Machine-learning estimates, not calculations

α-Al2O3 [R-3c], Ta on Al's site next to interstitial C | ML-estimated HSE06 | pairing energy for E<sub>F</sub> = E<sub>v</sub> + E<sub>g</sub>/2 (positive = bound): 1.38 eV
4H-SiC [P63mc], Bi on C's site next to interstitial Mn | ML-HSE06 (remark: shallow levels aren't counted) | trap level E<sub>t</sub> − E<sub>v</sub> (+2/+1): 1.69 eV
ferroelectric orthorhombic HfO<sub>2</sub>, Nb-Mn pair (Nb<sub>Hf</sub>–Mn<sub>i</sub>) | surrogate HSE06 | pairing energy for neutral defects (positive = bound): 0.59 eV